## glassy Si0.75Al0.19Zr0.06OxNy (N/(N+O) = 0.55)
ML-r²SCAN+rVV10 results
remark: a learned potential made the glass
mass per unit volume: 3.1 g/cc